Predictions of a model fitted to DFT for possibly hypothetical materials (not calculations).

Calculations on La14Mg3Ru7Pt5 (P4/mmm) with ML-r2SCAN yield a shear modulus of elasticity of 26 GPa.
With ML-r2SCAN+U+rVV10, we obtain for V3(OH)9·H2O (R3) a shear modulus of elasticity of 28 GPa.